These calculated values have been blurred a little, so none is exact

Formula  Space group  System  Theory  Remark  Result
4H-SiC  P6$_{3}$mc  silicon monovacancy  approximate HSE  v_Si can rearrange into a lower defect  transition level below conduction band (-1/-2) 0.45 eV
monoclinic HfO$_{2}$  -  defect pair of calcium on the hafnium site and tantalum on the hafnium site  approximate HSE  -  transition level below conduction band (-1/-2) 0.61 eV
monoclinic Ga$_{2}$O$_{3}$  -  defect pair of calcium on the gallium site and a lithium interstitial  approximate HSE  -  transition level below conduction band (+1/0) 4.31 eV